Estimates, from a fitted model

For each compound: ML-estimated formation enthalpy per atom [eV/atom]; ML-estimated melting temperature T_m [kelvin]
GaBi3O6 is -1.4, 1200
LuGaH6 is -0.18, 730
CrS0.25Te1.35 is -0.45, 1200
Sm2Sc5F21 is -4.3, 1500
V2O is -1.5, 2100
Er2ScSbPt2O11 is -2.4, 1800
H2Li (#139) is -0.28, 480
caesium tetrachloroaurate is -1.1, 560
Bi2S2Se is -0.32, 990
CsTaMoO6 is -2.5, 1500
Er2Si2O6.58Se0.42 (#12) is -3.5, 2000
Ca0.85Ba0.15O0.96 is -3.2, 2600
PbCl3I is -0.76, 460
GdGa3 is -0.58, 1400
TaH5 (#12) is 0.09, 510
GdCo is -0.17, 1300